Machine-learning estimates, not calculations

film of sodium iodide (110) on copper vanadium selenide (110) | ML-predicted r2SCAN+rVV10 | work of separation 0.59 J/m²
film of niobium phosphide (103) on ScRh3(110) | ML-predicted r2SCAN+rVV10 | work of separation 4.09 J/m²
film of RbNdO2(0001) on t-HfO2(101) | ML-predicted r2SCAN+rVV10 | work of separation 0.51 J/m²
film of MnGa(001) on NdZn(111) | ML-predicted r2SCAN+rVV10 | work of separation 2.88 J/m²
film of gallium arsenide (110) on silver oxide (110) | ML-predicted r2SCAN+rVV10 | work of separation 1.6 J/m²
P63/mcm Hf5Al3N(0001) on P63/mmc Re(10-10) | ML-predicted r2SCAN+rVV10 | work of separation 4.64 J/m²
film of cobalt(0001) on platinum silicide (011) | ML-predicted r2SCAN+rVV10 (remark: this method has passed no lab check, and failed one on pairs that react) | work of separation 3.22 J/m²
film of Al3Sc(111) on rutile-type silica(110) | ML-predicted r2SCAN+rVV10 (remark: this method failed a lab check: a work of adhesion's change between two substrates) | work of separation 1.25 J/m²
I4/m Ti5Se4(100) on Pm-3m ErMg(111) | ML-predicted r2SCAN+rVV10 | work of separation 1.71 J/m²
Fd-3m LiGa(111) on Fd-3m Si(110) | ML-predicted r2SCAN+rVV10 (remark: this method failed a lab check: work of separation) | work of separation 1.75 J/m²
film of V6Si5(011) on Pt2Ge3(100) | ML-predicted r2SCAN+rVV10 | work of separation 3.05 J/m²
film of Mo5Ge3(100) on barium trisulfide (001) | ML-predicted r2SCAN+rVV10 (remark: this method failed a lab check: work of separation) | work of separation 1.7 J/m²
film of ruthenium(10-11) on lanthanum oxyorthosilicate (100) | ML-predicted r2SCAN+rVV10 (remark: this method failed a lab check: work of separation) | work of separation 1.3 J/m²
film of bismuth oxyselenide (103) on rubidium selenide (110) | ML-predicted r2SCAN+rVV10 | work of separation 0.56 J/m²
film of Zr2InN(10-10) on RbNdO2(0001) | ML-predicted r2SCAN+rVV10 (remark: this method failed a lab check: work of separation) | work of separation 0.43 J/m²
Pm-3n W(110) on I-4 Ti3Ge(110) | ML-predicted r2SCAN+rVV10 | work of separation 4.69 J/m²
Pmmn Cu3Ge(100) on Fm-3m Cs2GeF6(111) | ML-predicted r2SCAN+rVV10 (remark: this method failed a lab check: work of separation) | work of separation 0.25 J/m²
film of monoclinic molybdenum dioxide (010) on yttrium phosphide (100) | ML-predicted r2SCAN+rVV10 | work of separation 1.06 J/m²
film of PbBi2S4(001) on lanthanum copper oxysulfide (001) | ML-predicted r2SCAN+rVV10 | work of separation 1.07 J/m²
film of molybdenum phosphide (10-10) on HgCdTe2(100) [zincblende (110)] | ML-predicted r2SCAN+rVV10 (remark: this method failed a lab check: work of separation) | work of separation 0.79 J/m²
film of cubic zirconia(111) on 6H silicon carbide (0001)A | ML-predicted r2SCAN+rVV10 | work of separation 3.32 J/m²
film of molybdenum monocarbide (10-10) on titanium disilicide (021) (Cmcm) | ML-predicted r2SCAN+rVV10 | work of separation 3.35 J/m²
film of cobalt digermanide (111) on ThCu2P2(10-11) | ML-predicted r2SCAN+rVV10 (remark: this method failed a lab check: work of separation) | work of separation 1.38 J/m²
film of Ru5Si3(110) on Ta2AlC(0001) | ML-predicted r2SCAN+rVV10 | work of separation 5.47 J/m²
CuZn(110) on Ta2Si(101) (CuAl2 structure) | ML-predicted r2SCAN+rVV10 (remark: this method has passed no lab check, and failed one on pairs that react) | work of separation 3.54 J/m²
film of vanadium(110) on titanium aluminide (001) | ML-predicted r2SCAN+rVV10 | work of separation 4.6 J/m²
film of VRh3(100) on Ru5Si3(010) | ML-predicted r2SCAN+rVV10 | work of separation 5.17 J/m²
Fm-3m HoS(100) on I-4 Zr3Te(110) | ML-predicted r2SCAN+rVV10 | work of separation 2.07 J/m²
film of tantalum hemicarbide (10-10) on Pd5B2(201) | ML-predicted r2SCAN+rVV10 | work of separation 4.68 J/m²
film of calcium metaniobate (100) on potassium hydride (110) | ML-predicted r2SCAN+rVV10 | work of separation 1.16 J/m²
film of beryllium selenide (100) on sodium iodide (100) | ML-predicted r2SCAN+rVV10 | work of separation 0.38 J/m²
I4/mmm TiGa3(112) on Pnma LaBO3(101) | ML-predicted r2SCAN+rVV10 (remark: this method failed a lab check: work of separation) | work of separation 1.1 J/m²